Estimated by a model fitted to DFT

With estimated HSE06, we obtain for Re on the In site next to a Li interstitial in In0.5Ga0.5As, with In and Ga in alternate (001) planes (the real alloy is mostly random) a neutral complex dissociation energy of 0.11 eV.
With estimated HSE06, we obtain for a complex of a B atom occupying a W site and Ti at a W site in bulk 2H-WSe2 a binding energy for B_W(-1) + Ti_W(0) → B_W–Ti_W(-1) of 0.38 eV.
Calculations on Sn substituting Cd and migrating via a Cd vacancy carrying total charge 0 in CdTe (space group F-43m) (zinc-blende) with ML-HSE06 yield a migration barrier of 1.81 eV.
With ML-HSE06, we obtain for the Re_Mg-Sn_Mg pair in MgO (space group Fm-3m) (remark: shallow levels aren't counted) a +3/+2 thermodynamic level (from VBM) of 3.8 eV.
With ML-HSE06, we obtain for Ba on the Zr sublattice next to S on the O sublattice in monoclinic ZrO2 (space group P21/c) a binding energy (positive if they attract) (Ba_Zr(0) + S_O(+4) → Ba_Zr–S_O(+4)) of 3.3 eV.
Calculations on an interstitial Ge atom next to the Li interstitial in diamond-cubic Ge (space group Fd-3m) with ML-HSE06 (remark: shallow levels aren't counted) yield a +3/+1 level, VBM-referenced of 0.05 eV.
With estimated r2SCAN, we obtain for La_Ga–V_Ga pair in the +3 charge state in GaSb (space group F-43m) (zinc-blende) a diffusion barrier of 2.03 eV.
Calculations on the Co interstitial with charge +3 in C (space group Fd-3m) (diamond-cubic) with ML-estimated HSE06 yield an energy barrier for diffusion (excluding formation) of 2.21 eV.